Predictions of a model fitted to DFT for real and hypothetical materials (not simulated directly):

We ran ML-r2SCAN on YH₆P₃O₁₂ (R3c, No. 161) and found that its strongest infrared line is 2493 cm-1.
We ran ML-r2SCAN on Hf₄Sr₃CaO₁₂ (Pm, No. 6) and found that its strongest infrared line is 267 cm-1.
When As2UO6 (P-31m) is calculated with ML-r²SCAN+U and HSE06, the strongest infrared line is 447 cm-1.
When YAsSe₄ (I4mm, No. 107) is calculated with ML-r²SCAN+rVV10 and r²SCAN, the strongest infrared line is 239 cm-1.